The numbers that follow are not calculations or measurements: all are machine-learned estimates of what the specified method would give. Some random noise has been added.

What does ML-HSE06 give for the E_bind (neutral pair from neutral constituents, positive means attraction) of an Au_i-Pt_i pair in zinc-blende SiGe (ordered alloy phase)? 1.7 eV.
For a single F interstitial at the buried interface of a-SrO-covered SiGe(100) (remark: an idealized interface; a learned potential made the glass), we find the ML-r2SCAN solute segregation energy (energy with the dopant at its preferred interface site less that with it in the semiconductor) to be about -1.4 eV.
For the Bi(0001)/Mo-terminated MoB<sub>2</sub>(0001) stack with 1.4e15 Al atoms per square centimetre between the layers (remark: not checked against measurements), the impurity-modified work of separation at the ML-r2SCAN level of theory is about 0.78 J/m2.
In ML-HSE06, the complex binding energy for neutral pair from neutral constituents (positive if bound) associated with As on the Ge site paired with Zr on the Ge site (As$_{\mathrm{Ge}}$–Zr$_{\mathrm{Ge}}$) in zinc-blende Si$_{0.5}$Ge$_{0.5}$ (F$\bar{4}$3m, ordered alloy) is 0.8 eV.
Using ML-r2SCAN, we find that the solute segregation energy (energy with the dopant at its preferred interface site less that with it in the semiconductor) for interstitial Mo at the YSi/SiGe(110) interface (remark: an idealized interface) is -1.7 eV.
The ML-r2SCAN relaxed separation work for a film of Au(001) on baddeleyite-structured HfO<sub>2</sub>(-111) with an amount of H equivalent to 0.80 ML at the interface (remark: not checked against measurements) is about 0.36 J/m2.
The ML-r2SCAN number for the bulk-to-interface transfer energy (dopant energy at the best interface site minus that in the semiconductor) of Ag at an interstitial site at the GdSi/Si(110) interface (remark: an idealized interface) is -3.4 eV.
Here the segregation energy (best interface site versus semiconductor bulk, negative values favour pile-up) for an interface between Ti<sub>3</sub>Sb and Si(100) containing a single Zn interstitial (remark: an idealized interface) is given by ML-r2SCAN as -1.5 eV.
